Predictions of a model fitted to DFT for known or invented materials:

Formula & Space group & System & Functional & Remark & Result \\
\hline
2L-HfTe3 & - & - & ML-r²SCAN+rVV10 & this method failed a lab check & work of separation 0.38 J/m² \\
AgHoSe2 & P212121, #19 & substitutional magnesium on the holmium site, at the chemical potential limit most favorable to the defect & ML-r²SCAN with HSE06 band edges & further charges may be stable & formation energy with Fermi level in mid gap -0.2 eV \\